# Output of a DFT surrogate for materials that may not exist (not calculations)

formula & space group & case & method & remark & result \\
\hline
tetragonal K3MnCl5 & I4/mcm & - & ML-HSE06 & - & high-frequency relative permittivity 2.5 \\
monoclinic WP2O7 & P21 & - & ML-r²SCAN+U & - & effective hole mass 9 m0 \\
amorphous Al59H31N10 at 2.044 g/cm³ & - & - & ML-r²SCAN+rVV10 & a learned potential made the glass & per-atom formation energy -0.2 eV atom⁻¹ \\
Fm-3m KH(100) on Pn-3m SiC2N4(111) & - & - & ML-r²SCAN+rVV10 & this method failed a lab check & work per unit area to separate the interface into two free surfaces 1.0 J/m2 \\
Cs2NaMnO4 & P21/m & - & ML-r²SCAN+U & without LO-TO splitting & maximum zone-center phonon frequency (no LO-TO splitting) 817 cm-1 \\
AlFe on amorphous ZrO2 with 4.5 O/nm² between them & - & - & ML-r²SCAN & a learned potential made the glass; this method failed a lab check & EWF 3.8 eV \\
a-Si0.93Ba0.07O0.663N0.844 & - & - & ML-r²SCAN+rVV10 & a learned potential made the glass & per-atom formation energy -1.8 eV atom⁻¹ \\
orthorhombic LiSc14Pb (012) & Pmc21 & - & ML-r²SCAN & - & surface energy 1.2 J/m2 \\
tetragonal CuGaGeSiAs4 & I-4 & - & ML-HSE06 & - & predicted band gap E_g 0.8 eV \\
PbMn7Ga16Te16Se16 & C2 & - & ML-HSEsol & - & E_form -0.6 eV atom⁻¹ \\
I4/mcm CoSn2(110) on R-3m Sr3P2O8(0001) & - & - & ML-r²SCAN+rVV10 with HSE06 band edges & this method failed a lab check & barrier height Φ_Bn 4.3 eV \\
tetragonal IrPtZnAl (110) & P4mm & - & ML-r²SCAN & - & surface energy 1.7 J/m2 \\
monoclinic GaCaSiO3(OH) & P21 & - & ML-GW (G0W0@r²SCAN) & - & predicted band gap E_g 7.2 eV \\
tetragonal Zr4NiPd & P4/mcc & - & ML-r²SCAN & - & plasma frequency 2.5 eV \\
Al (111)/W-terminated W2B (001) interface & - & - & ML-r²SCAN+rVV10 & this method failed a lab check & reversible work per unit area to separate the interface into two free surfaces 4.2 J/m2 \\
orthorhombic Zr3Mn2Ga9 & Immm & neutral V_Zr defect, Zr-rich & ML-r²SCAN & - & defect formation enthalpy ΔH_f 2.2 eV \\
orthorhombic NaCuZrSe2S & Cmcm & - & ML-r²SCAN & - & effective hole mass 0.5 m0 \\
amorphous Hf78B22 oxide & - & - & ML-r²SCAN+rVV10 & a learned potential made the glass & E 134 GPa \\
tetragonal Be3GePN5 (101) & P-4 & - & ML-r²SCAN & - & ionization energy 5.9 eV \\
a-Y20Se70S10 & - & - & ML-r²SCAN+rVV10 & a learned potential made the glass & E 25 GPa \\
triclinic Ti7O11N2 & P1 & - & ML-r²SCAN & - & high-frequency relative permittivity 6.8 \\
Fm-3m ScAs(100) on P63/mmc Zr2InN(0001) & - & - & ML-r²SCAN+rVV10 & this method failed a lab check & work per unit area to separate the interface into two free surfaces 2.7 J/m2 \\
cubic CaLaAlSiO6 & F-43m & - & ML-r²SCAN & - & high-frequency relative permittivity 3.9 \\
rock-salt MgO (100)/orthorhombic BiF3 (010) interface & - & - & ML-r²SCAN+rVV10 & this method failed a lab check & work per unit area to separate the interface into two free surfaces 0.7 J/m2 \\